Within ML-DFT (r2SCAN), C1 Er4 I1 Sb1 Se1 in P3m1 is found to have a K_0 of 74 GPa. melt-quenched amorphous La₀.₇₄Al₀.₂₆O₀.₉₁₃N₀.₃₉₁ was studied in ML-r²SCAN+rVV10 (remark: a learned potential made the glass), where its Young modulus equals 82 GPa. Within ML-r²SCAN and HSE06, Am1 O6 Pa1 Sr2 in C2/m is found to have an optical dielectric constant of 3.90. Within ML-DFT (r2SCAN), melt-quenched amorphous 72.6In₂O₃–16Ga₂O₃–11.3ZrO₂ (mol%) (remark: a learned potential made the glass) is found to have a total dielectric constant (electronic + ionic) of 16.1.